Estimates, from a fitted model

For each compound: ML-estimated band gap energy [electron-volts]; ML-estimated bulk modulus B [GPa]; ML-estimated highest phonon frequency [cm-1]; ML-estimated Debye θ [K]
K2Nd2Ge3O10 | 4.6 90 835 413
Ba10Co3S3Br4O20 | 3.0 54 1023 267
HfSe1.81Te0.19 [P-3m1, no. 164] | 0.8 37 229 194
ZnMo0.3W0.7O4 | 3.3 130 927 361
Ag3Bi3K2S7 | 1.2 38 283 192
Cs3Sb0.64Bi1.36Cl9 | 2.9 15 307 147
Cs0.03K0.97YS2 | 4.0 47 283 325
Pb0.9Zn0.1I2 | 2.5 15 130 102
Ba0.25Cu0.75F2 | 3.5 52 574 309
Ga4Li4MoS14Si2 | 3.0 36 564 314
AsO4Ru | 1.2 100 878 432
Ba2O15Se3V2 | 2.8 43 1005 303
BiCsO6Se2 | 3.6 28 820 203
AgAlSnTe4 | 0.9 28 297 173
GeIn5Pb4S12 | 1.9 41 348 206
BeSi0.92Ge0.08Sb2 | 1.0 65 524 334
Cs4I6Sr | 5.4 11 105 106
Zr0.83Ti0.17S3 | 1.7 45 549 302
Al6O13Sr4 | 6.0 90 903 449
NaCo2P3O10 | 4.0 74 1220 523
Br5Sb | 2.2 7.8 270 107
Yb(OH)3 | 4.4 71 2982 417
Sm3EuAl6O15 | 3.9 180 863 592
Ag2Se4W | 1.6 17 301 136